Calculated results with some random noise added

approximate HSE06 run on 4H-SiC, Cl on the C sublattice adjacent to an interstitial C atom (remark: Cl_C–C_i(0) has rearranged away from the named sites; Cl_C–C_i(-1) has rearranged away from the named sites) finished: transition level above valence band (0/-1) = 3.39 eV
approximate HSE06 run on monoclinic ZrO2, one Cl atom in place of a host O atom and substitutional Hf on the Zr site on neighbouring sites finished: binding energy, neutral complex from neutral partners = -0.49 eV
approximate HSE06 run on silicon, Au replacing a Si atom next to Bi at a Si site finished: 0/-1 charge-state transition energy above the VBM = 0.96 eV
approximate r2SCAN run on zinc-blende BAs, interstitial vanadium diffusion, singly positive, unpaired electrons: 2 finished: migration barrier in all three dimensions = 2.19 eV
approximate HSE06 run on monoclinic HfO2, C_O-Y_Hf pair finished: charge-neutral pair binding energy = 2.93 eV
approximate HSE06 run on θ-Al2O3 [C2/m], substitutional Si on the Al sublattice beside substitutional Mg on the Al sublattice finished: (+1/0) level measured from the valence band maximum = 0.31 eV
approximate HSE06 run on wurtzite GaN [P63mc], nearest-neighbor pair of calcium replacing a gallium atom and aluminum replacing a gallium atom finished: complex binding energy, Al_Ga(0) + Ca_Ga(+1) → Al_Ga–Ca_Ga(+1) = 0.07 eV
approximate HSE06 run on HfZrO4 [Pc], nearest-neighbor pair of substitutional La on the Hf sublattice and a F_O substitution, an ordered alloy finished: +1/0 ionization level above the VBM = 0.88 eV
approximate HSE06 run on bixbyite In2O3, substitutional Zn on the In site next to a single Si atom replacing In finished: pair binding energy (Si_In(+1) + Zn_In(-1) → Si_In–Zn_In(0)) = 0.52 eV
approximate HSE06 run on zinc-blende GaAs [F-43m], S occupying one As site and a single As vacancy side by side (remark: S_As–v_As(-1) can rearrange into a lower defect; the host may rearrange around S_As–v_As(-1); S_As–v_As can rearrange into a lower defect; v_As can rearrange into a lower defect) finished: binding energy (positive if they attract) (S_As(+1) + v_As(-1) + e⁻ → S_As–v_As(-1)) = -0.07 eV
approximate HSE06 run on crystalline InGaZnO4, with Ga and Zn ordered in rows, nearest-neighbor pair of a F interstitial and substitutional Hf on the In sublattice (remark: Hf_In–F_i can rearrange into a lower defect; F_i can rearrange into a lower defect) finished: binding energy with the Fermi level at the conduction band's bottom = 0.66 eV
approximate HSE06 run on β-Si3N4, H_i interstitial beside a vacant Si site (remark: the host may rearrange around v_Si–H_i(0); v_Si can rearrange into a lower defect) finished: stabilization energy of the pair in v_Si(-1) + H_i(+1) → v_Si–H_i(0) = 2.78 eV